Properties predicted by machine learning for known or invented materials:

Formula, Symmetry, Method, Estimated Eg [eV]
Au6 Rb1 Zn6, Immm, ML-r2SCAN, 0.00
F1 K1 O5 Pa2, P4/mmm, ML-r2SCAN, 3.22